Machine-learning estimates, not calculations

surrogate HSE06 hybrid DFT run on monoclinic hafnium(IV) oxide (#14), complex formed by a W dopant on a Hf site and an interstitial Fe atom finished: pairing energy (positive = bound) for W_{Hf}^{-} + Fe_{i}^{0} ⇌ (W_{Hf}–Fe_{i})^{-} = 0.67 eV